Crystal; Symmetry; Case; Method; Remark; Result
Si0.74Al0.2B0.06O0.9N0.65 glass; -; -; ML-r2SCAN+rVV10; a learned potential made the glass; material density 2.72 g/cc
V2Cr2NiB7; Cmm2; -; ML-GGA-PBEsol; -; bulk resistivity at room temperature 30.5 uOhm cm
BaScInO4; P-1; -; ML-r2SCAN meta-GGA; -; r2SCAN electronic dielectric constant 3.83
LaBeNi2; R3m; -; ML-r2SCAN meta-GGA; -; free-carrier plasma frequency 4.24 eV
KNiO2; C2/m; -; ML-r2SCAN+U; -; mh* 3.3 m_e
ZrV2O6; C2/c; -; ML-r2SCAN+rVV10; -; ΔHf -2.97 eV atom⁻¹
ZrS2 monolayer on a Nb(100) electrode; -; -; ML-r2SCAN+rVV10; -; work per unit area to rigidly separate the interface 3.37 J/m^2
La2Si2O7; C2/m; Te on the O site (Te_{O}), growth conditions most conducive to defect formation; ML-r2SCAN with HSE06 band edges; further charges may be stable; formation energy with the Fermi level at midgap 2.05 eV
C9H9IO3; P21; -; ML-r2SCAN+rVV10; -; conduction-band effective mass 5.8 m_e
La0.5Y0.5Al0.5Sc0.5O3/SrTiO3 on SrTiO3(001); -; -; an ML model of a dielectric-dependent hybrid + spin-orbit coupling; this method failed a lab check; conduction band discontinuity ΔEc (positive if higher in SrTiO3) -2.88 eV
Ag2AuIrS4; Pmn2_1; -; ML-r2SCAN meta-GGA; -; bulk modulus K 76 GPa
two-layer NiI2; -; -; ML-r2SCAN+rVV10; this method failed a lab check; work of separation W_sep 0.228 J/m^2